Machine-learning estimates for possibly hypothetical materials (not calculations).

ML-r²SCAN+rVV10 run on film of SrWO4(101) on Tm2O2S(0001), coincidence cell 2 (remark: this method failed a lab check) finished: ideal work of separation (W_sep) = 0.66 J m-2
ML-r²SCAN+rVV10 run on film of SnF4(001) on Li3NbO4(110) (remark: this method failed a lab check) finished: ideal work of separation (W_sep) = 0.39 J m-2
ML-r²SCAN+rVV10 run on film of BaSe(100) on AuSn(0001) (remark: this method failed a lab check) finished: ideal work of separation (W_sep) = 0.90 J m-2
ML-r²SCAN+rVV10 run on I4/m Ta4N5(100) on I4/mmm Ba2ZrO4(001) (remark: this method failed a lab check) finished: ideal work of separation (W_sep) = 1.44 J m-2
ML-r²SCAN+rVV10 run on Fm-3m Pt(100) on P63/mmc MoSe2(0001) (remark: this method failed a lab check) finished: ideal work of separation (W_sep) = 1.34 J m-2
ML-r²SCAN+rVV10 run on film of InAs(111)A on GeSb2Te4(0001) (remark: this method failed a lab check) finished: ideal work of separation (W_sep) = 0.41 J m-2
ML-r²SCAN+rVV10 run on P63/mmc NbSe2(0001) on I4/mmm Ca4Bi2O(001) (remark: this method failed a lab check) finished: ideal work of separation (W_sep) = 0.75 J m-2
ML-r²SCAN+rVV10 run on P63/mmc Ti(10-11) on I41md TaP(101), fit 4 (remark: this method failed a lab check) finished: ideal work of separation (W_sep) = 4.78 J m-2
ML-r²SCAN+rVV10 run on film of InTaO4(010) on Na2Te(110) (remark: this method failed a lab check) finished: ideal work of separation (W_sep) = 0.77 J m-2
ML-r²SCAN+rVV10 run on film of ZnIn2Se4(100) on Ge(110), coincidence cell 2 (remark: this method failed a lab check) finished: ideal work of separation (W_sep) = 1.06 J m-2
ML-r²SCAN+rVV10 run on P-3m1 BaMg2As2(0001) on P42/mnm SnO2(100) (remark: this method failed a lab check) finished: ideal work of separation (W_sep) = 1.12 J m-2
ML-r²SCAN+rVV10 run on film of Ti2AlC(0001) on Sr4P2O(001) (remark: this method failed a lab check) finished: ideal work of separation (W_sep) = 1.52 J m-2
ML-r²SCAN+rVV10 run on film of Rh(110) on MoC(11-20), coincidence cell 4 (remark: this method failed a lab check) finished: ideal work of separation (W_sep) = 5.33 J m-2
ML-r²SCAN+rVV10 run on P6322 CaTa4O11(10-12) on C2/c V2Se9(110) (remark: this method failed a lab check) finished: ideal work of separation (W_sep) = 0.71 J m-2
ML-r²SCAN+rVV10 run on film of SrTiO3(110) on AgI(110) (remark: this method failed a lab check) finished: ideal work of separation (W_sep) = 0.42 J m-2
ML-r²SCAN+rVV10 run on film of CaMoO4(001) on Nb(110) (remark: this method failed a lab check) finished: ideal work of separation (W_sep) = 2.46 J m-2
ML-r²SCAN+rVV10 run on film of ZrB12(100) on PbZrO3(001) (remark: this method failed a lab check) finished: ideal work of separation (W_sep) = 2.48 J m-2
ML-r²SCAN+rVV10 run on film of Ti2InN(0001) on LaTaO4(100), coincidence cell 3 (remark: this method failed a lab check) finished: ideal work of separation (W_sep) = 1.84 J m-2
ML-r²SCAN+rVV10 run on film of TiN(100) on Nb3Pt(111) (remark: this method failed a lab check) finished: ideal work of separation (W_sep) = 2.93 J m-2
ML-r²SCAN+rVV10 run on film of Ni3C(01-12) on GaAs(110) (remark: this method failed a lab check) finished: ideal work of separation (W_sep) = 2.56 J m-2
ML-r²SCAN+rVV10 run on film of ZrB2(10-11) on ZrPtGe(001) (remark: this method failed a lab check) finished: ideal work of separation (W_sep) = 3.38 J m-2
ML-r²SCAN+rVV10 run on film of Ba4Ta2O9(0001) on K2SnCl6(100) (remark: this method failed a lab check) finished: ideal work of separation (W_sep) = 0.43 J m-2
ML-r²SCAN+rVV10 run on Fm-3m TiN(100) on Cmce P(010) (remark: this method failed a lab check) finished: ideal work of separation (W_sep) = 0.82 J m-2
ML-r²SCAN+rVV10 run on film of AuZn(111) on BiOF(001) (remark: this method failed a lab check) finished: ideal work of separation (W_sep) = 0.63 J m-2
ML-r²SCAN+rVV10 run on film of Zr2InN(0001) on Pd2Si(0001) (remark: this method failed a lab check) finished: ideal work of separation (W_sep) = 4.19 J m-2
ML-r²SCAN+rVV10 run on film of CuAlS2(110) on Gd3BiO3(20-1) (remark: this method failed a lab check) finished: ideal work of separation (W_sep) = 1.04 J m-2
ML-r²SCAN+rVV10 run on Pnma NiSi(011) on P63/mmc PtSn(10-10) (remark: this method failed a lab check) finished: ideal work of separation (W_sep) = 2.21 J m-2
ML-r²SCAN+rVV10 run on P63/mmc NbSe2(0001) on Fm-3m K2Se(111) (remark: this method failed a lab check) finished: ideal work of separation (W_sep) = 0.40 J m-2
ML-r²SCAN+rVV10 run on Fm-3m Co2FeAl(100) on P3121 Te(10-10) (remark: this method failed a lab check) finished: ideal work of separation (W_sep) = 2.81 J m-2
ML-r²SCAN+rVV10 run on film of LaPd3(111) on InP(110) (remark: this method failed a lab check) finished: ideal work of separation (W_sep) = 1.84 J m-2
ML-r²SCAN+rVV10 run on Fm-3m Al(110) on I-42m Cu2CdSnTe4(101) (remark: this method failed a lab check) finished: ideal work of separation (W_sep) = 1.05 J m-2
ML-r²SCAN+rVV10 run on film of RuB2(001) on CsICl2(11-20), coincidence cell 3 (remark: this method failed a lab check) finished: ideal work of separation (W_sep) = 1.26 J m-2